At the ML-DFT (r2SCAN) level, Ba2MoN3 in P-1, No. 2 shows an electronic permittivity by r2SCAN of 6.65.
At the ML-r²SCAN+rVV10 with HSE06 band edges level, the Cu(001)/SrO(001) (rock salt type) interface shows an electron barrier of 2.20 eV.
According to ML-DFT (r2SCAN), RbCo4Te6IO21 in Pnn2, No. 34 has an estimated band gap of 1.09 eV.
At the ML-DFT (r2SCAN) level, the (1 1 4) surface plane of NiSb4TeAu2 in I4mm, No. 107 shows a surface energy of 0.39 J/m².
According to ML-r²SCAN+rVV10, C10H18TaN2O8 in P2_1/c, No. 14 has an electron effective mass of 14.4 electron masses.
At the ML-DFT (r2SCAN) level, La12Cu9AgAu2 in Pm-3m, No. 221 shows an estimated band gap of 0.00 eV.
At the ML-DFT (r2SCAN) level, a neutral La-site vacancy in LaHoHgPbS2 in Pmmn, No. 59 (La-rich chemical potentials) shows a formation energy of 4.58 eV.
At the ML-DFT (r2SCAN) level, Sn5Ge4 in P-3m1, No. 164 shows a plasma frequency of 3.04 eV.
At the ML-r²SCAN+rVV10 level, the Ti2PSe2 homobilayer (remark: this method failed a lab check) shows a work of separation of 0.374 J/m².
At the ML-r²SCAN+rVV10 level, SbSe in Fm-3m, No. 225 shows an estimated band gap of 0.00 eV.
According to ML-DFT (r2SCAN), CsTl2ScF6 in R-3m, No. 166 has a hole mass of 3.4 m_e.
At the ML-r²SCAN+rVV10 level, KHf4Sn4Sb48Te13 in P1, No. 1 shows a bulk modulus of 27.0 GPa.